At the ML-r²SCAN+U level, orthorhombic Ba3MnRu2O9 (001) in Cmcm (from the bulk band edges) shows an ionization energy of 4.55 eV.